A fitted model's guesses (not first-principles results).

We ran ML-r2SCAN on BaF₄Lu₂S₂ in I4/mmm, tetragonal and found that its polaronic hole mass is 1.96 m_e.
When Sr2MgSb2 in Ibam is calculated with ML-r2SCAN+rVV10 and r2SCAN, the polaronic hole mass is 0.48 m_e.
When Ag₂S₃SeSiSr in P1, triclinic is calculated with ML-r2SCAN, the polaronic hole mass is 0.62 m_e.
When BBa₂BiSe₅ in Cmc2₁, orthorhombic is calculated with ML-r2SCAN+rVV10 and r2SCAN, the polaronic hole mass is 1.63 m_e.
When AlAs₃Sr₃ in Pnma, orthorhombic is calculated with ML-r2SCAN, the polaronic hole mass is 0.77 m_e.
When B₅H₂KO₉ in P2₁/c, monoclinic is calculated with ML-r2SCAN, the polaronic hole mass is 18.0 m_e.
When CrCuO₆Te₂ in P1, triclinic is calculated with ML-r2SCAN, the polaronic hole mass is 5.3 m_e.
We ran ML-r2SCAN on FLiN₈Si₄Sr₄ in P4nc, tetragonal and found that its polaronic hole mass is 2.47 m_e.
We ran ML-r2SCAN on Co₂MgS₄ in Pnnm, orthorhombic and found that its polaronic hole mass is 2.28 m_e.
When Cu2CdSnS4 in Pmn21 is calculated with ML-r2SCAN, the polaronic hole mass is 0.77 m_e.
When O₂SeTm₂ in P3̄m1, trigonal is calculated with ML-r2SCAN, the polaronic hole mass is 1.48 m_e.
We ran ML-r2SCAN on Al₂CaLu₄O₉ in P1̄, triclinic and found that its polaronic hole mass is 4.4 m_e.
We ran ML-r2SCAN on B₂O₄Pb in P2₁/c, monoclinic and found that its polaronic hole mass is 5.9 m_e.
When GeO₄RbY in P2₁, monoclinic is calculated with ML-r2SCAN+rVV10 and r2SCAN, the polaronic hole mass is 14.1 m_e.
We ran ML-r2SCAN on GeLiP₄TlZn in I4̄, tetragonal and found that its polaronic hole mass is 0.41 m_e.
When AlBa₂BiS₅ in Cmc2₁, orthorhombic is calculated with ML-r2SCAN+rVV10 and r2SCAN, the polaronic hole mass is 2.41 m_e.
We ran ML-r2SCAN on CN₂O₂Sm₂ in P3̄m1, trigonal and found that its polaronic hole mass is 9.9 m_e.
When SrAg2GeSeO3 in P1 is calculated with ML-r2SCAN, the polaronic hole mass is 1.50 m_e.
When GeSTe in C2/m, monoclinic is calculated with ML-r2SCAN+rVV10 and r2SCAN, the polaronic hole mass is 0.78 m_e.
When K2ZnHfSeS3 in Cm is calculated with ML-r2SCAN+rVV10 and r2SCAN, the polaronic hole mass is 1.59 m_e.
We ran ML-r2SCAN on CaGa2O4 in P21/m and found that its polaronic hole mass is 6.6 m_e.
We ran ML-r2SCAN on AcFSe in P6̄m2, hexagonal and found that its polaronic hole mass is 1.72 m_e.
When AlS₅Sr₂Y in Cmc2₁, orthorhombic is calculated with ML-r2SCAN, the polaronic hole mass is 2.36 m_e.
We ran ML-r2SCAN+rVV10 and r2SCAN on CO₃Rb₂ in C2/m, monoclinic and found that its polaronic hole mass is 18.0 m_e.
When Ge₃N₅Y in P2₁2₁2₁, orthorhombic is calculated with ML-r2SCAN, the polaronic hole mass is 6.0 m_e.
We ran ML-r2SCAN+rVV10 and r2SCAN on Al₂S₆Se₆Zn₉ in P4̄2m, tetragonal and found that its polaronic hole mass is 0.97 m_e.
When As₁₀Be₃Hg₂Si₅ in I4̄, tetragonal is calculated with ML-r2SCAN+rVV10 and r2SCAN, the polaronic hole mass is 0.347 m_e.
When Hf₂MoO₁₀W in Pnma, orthorhombic is calculated with ML-r2SCAN, the polaronic hole mass is 13.0 m_e.
When BiClO in P6₃mc, hexagonal is calculated with ML-r2SCAN+rVV10 and r2SCAN, the polaronic hole mass is 3.55 m_e.
When Al₃Ga₅O₁₆Zn₄ in R3m, rhombohedral is calculated with ML-r2SCAN, the polaronic hole mass is 11.9 m_e.
We ran ML-r2SCAN on Tm2Lu4Zn4SeO12 in P-3m1 and found that its polaronic hole mass is 4.9 m_e.
When Be2Si2As3P in C2 is calculated with ML-r2SCAN, the polaronic hole mass is 0.339 m_e.